Properties predicted by machine learning for materials that may not exist:

ML-r2SCAN+rVV10 with HSE06 band edges gives C15 LuIr2 (111)/cubic SrO (100) (remark: this method failed a lab check) a barrier height Φ_Bn of 1.0 eV.

ML-r2SCAN+rVV10 with HSE06 band edges predicts that P21/m HfTe3(001) on R-3m KNdS2(10-14) (remark: this method failed a lab check; 4f levels left out) has a barrier height Φ_Bn of 2.5 eV.

ML-r2SCAN+rVV10 with HSE06 band edges gives cubic MgAg (110)/orthorhombic InPO4 (001) (remark: this method failed a lab check) a barrier height Φ_Bn of 1.3 eV.

ML-r2SCAN+rVV10 with HSE06 band edges gives cubic TiW (110) [bcc (110)]/hexagonal Si3N4 (10-10) (remark: this method failed a lab check) a barrier height Φ_Bn of 3.1 eV.

ML-r2SCAN+rVV10 with HSE06 band edges gives ε-Cu15Si4 (100)/tetragonal GeO2 (100) (remark: this method failed a lab check) a barrier height Φ_Bn of -0.1 eV.

ML-r2SCAN+rVV10 with HSE06 band edges predicts that I4/mmm Y2BiO2(101) on P63/mmc ScAl3C3(0001) (remark: this method failed a lab check) has a barrier height Φ_Bn of 0.7 eV.

ML-r2SCAN+rVV10 with HSE06 band edges gives TaN (10-10) (P-62m)/fergusonite GdNbO4 (010) (remark: this method failed a lab check; 4f levels left out) a barrier height Φ_Bn of 0.8 eV.

ML-r2SCAN+rVV10 with HSE06 band edges predicts that bcc Nb (100)/monoclinic ZnWO4 (010) (remark: this method failed a lab check) has a barrier height Φ_Bn of 0.3 eV.

ML-r2SCAN+rVV10 with HSE06 band edges predicts that Fm-3m NiSi2(110) on F-43m Li2AgSb(110) (remark: this method failed a lab check) has a barrier height Φ_Bn of 0.8 eV.

ML-r2SCAN+rVV10 with HSE06 band edges predicts that trigonal HfTe2 (0001)/rock-salt CdO (100) (remark: this method failed a lab check) has a barrier height Φ_Bn of 0.0 eV.

ML-r2SCAN+rVV10 with HSE06 band edges predicts that rutile RuO2 (100)/antifluorite Na2O (111) (remark: this method failed a lab check) has a barrier height Φ_Bn of 2.9 eV.

ML-r2SCAN+rVV10 with HSE06 band edges predicts that fcc Al (110)/rhombohedral RbLuSe2 (10-14) (remark: this method failed a lab check) has a barrier height Φ_Bn of 0.8 eV.

ML-r2SCAN+rVV10 with HSE06 band edges predicts that cubic LaH2 (110)/cubic AlP (110) (remark: this method failed a lab check) has a barrier height Φ_Bn of 0.4 eV.

ML-r2SCAN+rVV10 with HSE06 band edges gives rhombohedral HgIn (11-20)/Ruddlesden-Popper Ba2ZrS4 (001) (remark: this method failed a lab check) a barrier height Φ_Bn of -0.4 eV.

ML-r2SCAN+rVV10 with HSE06 band edges predicts that δ-NbN (100)/corundum-type Mg4Nb2O9 (0001) (remark: this method failed a lab check) has a barrier height Φ_Bn of 0.9 eV.

ML-r2SCAN+rVV10 with HSE06 band edges gives D03 LaMg3 (100)/cubic ZrO2 (111) (remark: this method failed a lab check) a barrier height Φ_Bn of 0.6 eV.

ML-r2SCAN+rVV10 with HSE06 band edges predicts that orthorhombic Pd3Te2 (010)/rhombohedral NaInS2 (10-14) (remark: this method failed a lab check) has a barrier height Φ_Bn of 0.8 eV.

ML-r2SCAN+rVV10 with HSE06 band edges predicts that fluorite-type PrH2 (111)/cubic GaN (110) (remark: this method failed a lab check; 4f levels left out) has a barrier height Φ_Bn of 0.7 eV.

ML-r2SCAN+rVV10 with HSE06 band edges predicts that hexagonal AuSn (10-10)/orthorhombic MgB7 (001) (remark: this method failed a lab check) has a barrier height Φ_Bn of 0.9 eV.

ML-r2SCAN+rVV10 with HSE06 band edges gives hexagonal ScB2 (0001)/rhombohedral LiRhO2 (0001) (remark: this method failed a lab check) a barrier height Φ_Bn of 1.6 eV.

ML-r2SCAN+rVV10 with HSE06 band edges predicts that Fm-3m TaN(100) on I-42d MgGeP2(001) (remark: this method failed a lab check) has a barrier height Φ_Bn of 1.3 eV.

ML-r2SCAN+rVV10 with HSE06 band edges predicts that P63/mmc Mg(0001) on R-3m Ga2Te2Se(0001) (remark: this method failed a lab check) has a barrier height Φ_Bn of 0.0 eV.

ML-r2SCAN+rVV10 with HSE06 band edges gives trigonal HfTe2 (0001)/SiC (111)B (F-43m) (remark: this method failed a lab check) a barrier height Φ_Bn of 1.3 eV.

ML-r2SCAN+rVV10 with HSE06 band edges predicts that orthorhombic HfSi (001)/rhombohedral BaTiF6 (10-10) (remark: this method failed a lab check) has a barrier height Φ_Bn of 0.5 eV.

ML-r2SCAN+rVV10 with HSE06 band edges predicts that δ-NbN (100)/hexagonal MgTe (11-20), fit 3 (remark: this method failed a lab check) has a barrier height Φ_Bn of 1.2 eV.

ML-r2SCAN+rVV10 with HSE06 band edges gives Pm-3m RuAl(100) on Pnma MoO3(100) (remark: this method failed a lab check) a barrier height Φ_Bn of 0.2 eV.

ML-r2SCAN+rVV10 with HSE06 band edges gives Cmcm ScGe2(010) on P-62m CaAgAs(0001) (remark: this method failed a lab check) a barrier height Φ_Bn of 0.3 eV.

ML-r2SCAN+rVV10 with HSE06 band edges predicts that C15 HfMo2 (110)/tetragonal MnO2 (110) (remark: this method failed a lab check) has a barrier height Φ_Bn of 0.0 eV.

ML-r2SCAN+rVV10 with HSE06 band edges predicts that hcp Er (10-10)/hexagonal BeO (10-10), fit 3 (remark: this method failed a lab check; 4f levels left out) has a barrier height Φ_Bn of 4.1 eV.

ML-r2SCAN+rVV10 with HSE06 band edges predicts that B2 TbMg (111)/orthorhombic AlTaO4 (010) (remark: this method failed a lab check; 4f levels left out) has a barrier height Φ_Bn of 0.4 eV.

ML-r2SCAN+rVV10 with HSE06 band edges predicts that C40 NbGe2 (10-10)/trigonal SrMg2As2 (0001) (remark: this method failed a lab check) has a barrier height Φ_Bn of 0.8 eV.

ML-r2SCAN+rVV10 with HSE06 band edges predicts that hexagonal TaS2 (0001)/monoclinic SrAl4O7 (100) (remark: this method failed a lab check) has a barrier height Φ_Bn of 4.3 eV.